# Approximate values from a learned model for known or invented materials (not simulated directly)

| Formula | Space group | Method | Sunlight absorbed by an opaque piece [%] |
|---|---|---|---|
| Ga7Fe9Tc6Ni2Sb4 | Pmc21 | ML-DFT-r2SCAN | 44.0 |
| tetragonal Sn2Zn9Y | P4/mmm, #123 | ML-DFT-r2SCAN | 21.9 |